Estimates, from a fitted model

Columns: ML-estimated lattice constant a [Angstrom]; ML-estimated thermal conductivity k [W/(m K)]; ML-estimated melting temperature [kelvins]
cubic Al$_2$FeSe$_4$ (F$\bar{4}$3m), 6.288, 2.82, 1500
hexagonal Sr$_5$Ni$_{15}$B$_4$ (P6$_3$/mmc), 4.967, 22.7, 1400
cubic Rb$_2$LiAlF$_6$ (Fm$\bar{3}$m), 7.37, 2.13, 1100
cubic HoOs$_4$Si$_{12}$ (Im$\bar{3}$), 7.75, 7.9, 1900
tetragonal BaMg$_8$P$_4$ (I4/m), 7.12, 5.4, 1500
tetragonal GdTaGe (P4/nmm), 4.077, 9.8, 2100
Rb3RuCl6 (P-31c), 9.52, 0.78, 760
CaFe2As1.94P0.06 (I4/mmm), 3.887, 2.92, 1400
hexagonal RbNiI$_3$ (P6$_3$/mmc), 7.82, 0.66, 880
hexagonal HY$_2$ (P6/mmm), 4.698, 12.5, 1400
tetragonal Ca$_7$Sn$_{13}$Ir$_4$ (P4/m), 10.14, 9.6, 1300
In7GeIrO8 (F-43m), 10.27, 3.70, 1600
tetragonal Cs(MgP)$_2$ (I4/mmm), 4.293, 2.39, 1500